Learned estimates of DFT results for real and hypothetical materials:

HoAl2Si2 in P-3m1
functional: ML-r²SCAN
electrical resistivity at 300 K: 14.3 micro-ohm cm

Ti3SbN in Imma, No. 74
functional: ML-r²SCAN
electrical resistivity at 300 K: 79 micro-ohm cm

Cu4Sc3Ge4 in Immm, No. 71
functional: ML-r²SCAN
electrical resistivity at 300 K: 19.7 micro-ohm cm

CaTi3N in Pm-3m
functional: ML-r²SCAN
electrical resistivity at 300 K: 47 micro-ohm cm

Sn6PdBa in P4/mmm, No. 123
functional: ML-r²SCAN
electrical resistivity at 300 K: 32.2 micro-ohm cm

TaNb7Ge8Pt8 in I4/mmm
functional: ML-r²SCAN
electrical resistivity at 300 K: 54 micro-ohm cm

TaZrCu2 in Fm-3m, No. 225
functional: ML-r²SCAN
electrical resistivity at 300 K: 42.0 micro-ohm cm

W4Mo5Cr in P4/mmm
functional: ML-r²SCAN
electrical resistivity at 300 K: 8.5 micro-ohm cm

PdSb in P63/mmc, No. 194
functional: ML-r²SCAN
electrical resistivity at 300 K: 14.6 micro-ohm cm

HfCoZn in Imma
functional: ML-r²SCAN
electrical resistivity at 300 K: 31.3 micro-ohm cm

RhTmSi in P-62m, No. 189
functional: ML-r²SCAN
electrical resistivity at 300 K: 34.8 micro-ohm cm

La3Ta2N6 in I4/mmm
functional: ML-r²SCAN
electrical resistivity at 300 K: 56 micro-ohm cm